Machine-learning estimates, not calculations

Within surrogate HSE06, the Cd_Ga substitutional defect and one In atom in place of a host Ga atom side by side in β-Ga2O3 (C2/m) is found to have a binding energy with pair and constituents neutral of 0.01 eV.
Within ML-predicted HSE06, the nearest-neighbour configuration of Li at an interstitial site and F substituting for S in 2H-WS2 is found to have a binding energy (positive if they attract) (between neutral defects) of 0.92 eV.
Mg on Al's site next to Si on N's site in wurtzite AlN was studied in estimated HSE06 (remark: shallow levels aren't counted), where its position of the 0/-1 level above the VBM equals 2.74 eV.
A K interstitial beside substitutional Cl on the O sublattice in monoclinic ZrO2 (P21/c) was studied in ML-predicted HSE06, where its binding energy for all-neutral constituents equals 0.56 eV.
Within ML-HSE06, the nearest-neighbour configuration of a vacant Hf site and a single Hf vacancy in ferroelectric orthorhombic HfO2 is found to have a pair binding energy (v_Hf(0) + v_Hf(0) → v_Hf–v_Hf(0)) of 1.51 eV.
Within surrogate HSE06, Ga(i)(+1) in anatase TiO2 is found to have a hopping barrier for long-range diffusion of 0.91 eV.
A nearest-neighbor pair of a Ga_Si substitution and cadmium substituting for silicon in 3C-SiC (F-43m) was studied in ML-predicted HSE06, where its binding energy of the -1 complex equals 0.08 eV.
Within ML-estimated HSE06, a complex of the N_O substitutional defect and a single Ta atom replacing Be at nearest-neighbour separation in wurtzite BeO (remark: shallow levels aren't counted) is found to have a thermodynamic charge transition level (+2/+1) from the valence band of 4.4 eV.
An Ag_Al substitution paired with substitutional Zn on the Al sublattice in α-Al2O3 (R-3c) was studied in estimated HSE06, where its binding energy of the pair in charge state -2 equals -0.13 eV.
The N_Si-Mn_i pair in diamond cubic Si (Fd-3m) was studied in ML-HSE06, where its binding energy (positive if they attract) (Fermi level at mid-gap) equals 1.9 eV.
Au migration by the interstitial mechanism in InGaAs2 (P-4m2) (ordered zinc-blende, charge -1) was studied in ML-HSE06, where its kinetic barrier to long-range diffusion equals 0.59 eV.
The first-neighbour pair formed by the F-on-O substitution and substitutional Mo on the La site in hexagonal La2O3 was studied in estimated HSE06, where its fixed-charge binding energy (q = -2) equals 0.72 eV.